formula; space group; system; method; remark; result
Pt₂Si(100) [I4/mmm]/K₂O(111) [Fm-3m] contact; -; -; ML-r2SCAN+rVV10 with HSE06 band edges; this method failed a lab check; electron barrier 2.49 eV
Ti₁₅Mn₂Ga₂₄Co; Pmmn; -; ML-r2SCAN; -; phonon-limited resistivity at 300 K 74 μΩ cm
Ti₂₅Ni₂₇Si₂₆; R3; neutral silicon vacancy defect (Vac(Si)), silicon chemical potential at its upper limit; ML-r2SCAN; -; defect formation energy 3.09 eV
amorphous Zr₅₈N₃₃W₉; -; -; ML-r2SCAN; "a learned potential made the glass; the modulus is about 15% above a fully relaxed glass's"; Young's modulus 162 GPa
SrCaLa18U2O38; C2/m; -; ML-r2SCAN; without LO-TO splitting; top optical phonon 667 cm-1
ScRhTe; F-43m; interstitial H; an ML model of the study of a defect (r2SCAN+rVV10, against HSE06's band edges); further charges may be stable; defect's formation energy in mid-gap, under the growth that favours it 1.74 eV
P63/mmc BN(0001) on Fm-3m RbI(110), fit 3; -; -; ML-r2SCAN+rVV10; this method failed a lab check; work of separation 0.21 J/m²
PbReO4F; C2/m; -; ML-r2SCAN+rVV10; -; shear modulus 10.3 GPa
melilite-type Y₂Be₂SiO₇; -; (201)-oriented surface, from the bulk band edges; ML-r2SCAN; -; ionization energy 6.92 eV
BaSr₂Li₃Sb₃; P-1; -; ML-r2SCANh; -; electronic permittivity 8.1
Cs₂Ba₃W₃Re₂O₂₀; I4₁/a; -; ML-r2SCAN, quasi-harmonic to first order; -; mean linear thermal expansion at 300 K by r2SCAN 16.1 10⁻⁶/K
Al₂O₃; C2/m; substitutional titanium on the aluminum site (Ti(Al)); ML-HSE06; further charges may be stable; transition level above valence band (0/-1) 5.77 eV